# Machine-learning estimates for known or invented materials (not first-principles results)

| Compound | Theory | Remark | Predicted Eg (Tauc) [eV] |
|---|---|---|---|
| amorphous Ta6S82Se12 | ML-r²SCAN with HSE06's shift | a learned potential made the glass; this method failed a lab check | 1.99 |
| melt-quenched amorphous Se₀.₅₄Te₀.₂₉Ge₀.₁₇ | ML-r²SCAN with HSE06's shift | a learned potential made the glass; this method failed a lab check | 1.14 |
| amorphous Ga82Sr13Ni5 oxide | ML-r²SCAN with HSE06's shift | a learned potential made the glass; this method failed a lab check | 3.50 |
| amorphous In49Y46Zr5 oxynitride with 15% N | ML-r²SCAN with HSE06's shift | a learned potential made the glass; this method failed a lab check | 2.81 |
| melt-quenched amorphous Si₀.₃₈B₀.₃₆Ta₀.₂₆O₁.₉₅ | ML-r²SCAN with HSE06's shift | a learned potential made the glass; this method failed a lab check | 5.30 |
| melt-quenched amorphous B₀.₃₇Si₀.₃₇Zn₀.₁₇P₀.₀₉O₁.₆₉ | ML-r²SCAN with HSE06's shift | a learned potential made the glass; this method failed a lab check | 5.88 |
| melt-quenched amorphous S₀.₅₂Si₀.₃Ge₀.₁₈ | ML-r²SCAN with HSE06's shift | a learned potential made the glass; this method failed a lab check | 1.73 |
| amorphous Hf50Ta29Al21 oxynitride with 26% N | ML-r²SCAN with HSE06's shift | a learned potential made the glass; this method failed a lab check | 3.69 |
| amorphous Al60Ta40 oxynitride with 50% N | ML-r²SCAN with HSE06's shift | a learned potential made the glass; this method failed a lab check | 3.55 |
| melt-quenched amorphous Se₀.₆₃As₀.₁₈In₀.₁₆Ge₀.₀₃ | ML-r²SCAN with HSE06's shift | a learned potential made the glass; this method failed a lab check | 1.51 |
| melt-quenched amorphous boron gallium oxynitride (B₀.₅₂Ga₀.₄₈O₀.₈₇₉N₀.₄₁₄) | ML-r²SCAN with HSE06's shift | a learned potential made the glass; this method failed a lab check | 4.28 |
| amorphous Hf51Ti36Al13 oxide | ML-r²SCAN with HSE06's shift | a learned potential made the glass; this method failed a lab check | 4.26 |
| melt-quenched amorphous Hf₀.₄₄Al₀.₃₃Si₀.₂₃O₁.₈₄ | ML-r²SCAN with HSE06's shift | a learned potential made the glass; this method failed a lab check | 5.87 |
| melt-quenched amorphous Se₀.₆₃Sb₀.₂₂Ba₀.₁₅ | ML-r²SCAN with HSE06's shift | a learned potential made the glass; this method failed a lab check | 1.65 |
| melt-quenched amorphous S₀.₆₂Sb₀.₂₁Ge₀.₁₇ | ML-r²SCAN with HSE06's shift | a learned potential made the glass; this method failed a lab check | 2.12 |
| melt-quenched amorphous Al₀.₄₈Mg₀.₄₇Ge₀.₀₅O₁.₂₉ | ML-r²SCAN with HSE06's shift | a learned potential made the glass; this method failed a lab check | 4.68 |